Predictions of a model fitted to DFT for possibly hypothetical materials (not simulated directly):

| Crystal | Symmetry | Case | Method | Remark | Result |
|---|---|---|---|---|---|
| cubic NdN(100) grown on monoclinic Y$_2$SiO$_5$(20-1) | - | - | ML-r2SCAN+rVV10 with HSE06 band edges | 4f levels left out | band offset VBM(NdN) − VBM(Y$_2$SiO$_5$) 3.44 eV |
| a-Ge–In–Mg–O (20.6 at.% Ge, 8.6 at.% In, 8.3 at.% Mg and 62.5 at.% O) | - | - | ML-r2SCAN | a learned potential made the glass | static relative permittivity ε$_r$ 10.3 |
| Sm2MnO4(AsO4) | I-4m2 | - | ML-r2SCAN+U | - | hole eff. mass 5.8 m_0 |
| BaSc$_2$VGaO$_8$ | P-3m1 | - | ML-r2SCAN+U and HSE06 | - | optical permittivity ε$_{opt}$ 3.80 |
| Cu$_2$WS$_4$ (copper tungsten sulfide) | I-42m | Sn$_{Cu}$ defect | ML-HSE06 | further charges may be stable | ε(0/+1) − E$_v$ 1.57 eV |
| (11-22)-oriented Sr$_5$V$_4$O$_{15}$ surface | P-3c1 | - | ML-r2SCAN+rVV10 | - | ionization energy 6.22 eV |
| Cs$_2$BiSbBr$_2$F$_6$ | Imm2 | Br$_{i}$ defect | ML-HSE06 | further charges may be stable | ε(-1/0) − E$_v$ 1.19 eV |
| LaTiVO6 | P-1 | - | ML-G0W0 with spin-orbit coupling | - | estimated electronic band gap 4.87 eV |
| Zr$_2$ZnC | P6$_3$/mmc | - | ML-r2SCAN | - | estimated electronic band gap 0.00 eV |
| amorphous WTaLa alloy (atomic ratio W:Ta:La = 83:12:5) | - | - | ML-r2SCAN | a learned potential made the glass | ρ 16.50 g/cm3 |
| tetragonal Li$_2$CN$_2$(213) with a cubic Au(111) overlayer | - | - | ML-r2SCAN+rVV10 with HSE06 band edges | this method failed a lab check | E$_c$ − E$_F$ at the interface 3.38 eV |
| a-SeS (atomic ratio Se:S = 32:68) | - | - | ML-r2SCAN+rVV10 | a learned potential made the glass | Young's modulus E 10.6 GPa |
| ZrCuO$_2$ | Pnma | - | ML-HSE06+D3 | - | estimated electronic band gap 0.07 eV |
| V$_5$Si$_3$/F-terminated diamond(111) interface | - | - | ML-r2SCAN with HSE06 band edges | this method failed a lab check | E$_c$ − E$_F$ at the interface 0.74 eV |
| KNa7Fe4F32 | Cc | at 300 K | ML-r2SCAN | - | isotopically pure lattice thermal conductivity 0.67 W/mK |
| GeSi15S32 | I-4 | - | ML-r2SCAN+rVV10 | - | formation energy -0.68 eV/atom |
| Ti$_2$Zn$_4$Cd$_3$In$_{11}$B$_3$ | Pm-3m | - | ML-r2SCAN | - | bulk elastic modulus 68 GPa |
| crystalline Mo$_3$Ni on amorphous HfO$_2$ | - | - | ML-r2SCAN | a learned potential made the glass | work of separation W$_{sep}$ without relaxation 2.61 J/m² |
| La$_5$Sb$_3$Br | P6$_3$/mcm | Vac$_{Br}$[0] defect, Br-rich | ML-r2SCAN+rVV10 | - | E$_{form}$ 3.44 eV |
| NaFePd2 | P4/mmm | - | ML-r2SCAN | - | formation energy -0.05 eV/atom |
| VO$_2$F (vanadium dioxide fluoride) | Pnma | (100) surface plane | ML-r2SCAN+rVV10 | - | surface formation energy 0.23 J/m² |
| Zn(0001)/BaSO$_4$(100) | - | - | ML-r2SCAN+rVV10 | this method failed a lab check | work of interfacial separation per unit area 0.35 J/m² |
| Tl$_2$MnSiSe$_4$ | I-42m | - | ML-r2SCAN+rVV10 | - | hole eff. mass 0.74 m_0 |
| Mg6Cd2Te7Cl2 | Immm | - | ML-r2SCAN+rVV10 | - | estimated electronic band gap 1.39 eV |
| (10-10)-oriented Ta$_3$Ga$_2$C$_2$ surface | P6$_3$/mmc | - | ML-r2SCAN | - | work function 3.96 eV |
| KYP2Se6 | P21 | - | ML-r2SCAN | - | bulk elastic modulus 18.0 GPa |
| ScCu2Ga on 6H-SiC(000-1) | - | - | ML-r2SCAN with HSE06 band edges | this method failed a lab check | E$_c$ − E$_F$ at the interface 0.90 eV |
| Cc Cu2SiS3(010) on I-42d CuAlS2(101) | - | - | ML-r2SCAN+rVV10 with HSE06 band edges | - | band offset VBM(Cu$_2$SiS$_3$) − VBM(CuAlS$_2$) 0.38 eV |
| Ag8In2Al | C2/m | (100) surface | ML-r2SCAN | - | work function 4.32 eV |
| Ni$_4$Ag$_3$Ir | I4/mmm | - | ML-r2SCAN | - | Drude plasma energy ħΩ_p 4.41 eV |
| K$_3$Ga$_3$Cu$_3$Sb$_5$ | F-43m | diffusion of interstitial antimony, path: the easiest | ML-r2SCAN+rVV10 on a learned potential's paths | - | diffusion barrier 0.42 eV |
| amorphous P53Si47 | - | - | ML-r2SCAN | a learned potential made the glass | ΔE$_f$ -0.02 eV/atom |